Estimates, from a fitted model

Typical value at room temperature, ML-estimated high-frequency relative permittivity of HgSc2S4: 7.2

Typical value at room temperature, ML-estimated high-frequency relative permittivity of MoCa3O6: 4.1